Predictions of a model fitted to DFT for materials that may not exist (not simulated directly)

According to ML-r2SCAN+rVV10, Co(0001)/Na2O(111) (antifluorite type) (remark: this method failed a lab check) has a work of separation of 0.6 J/m².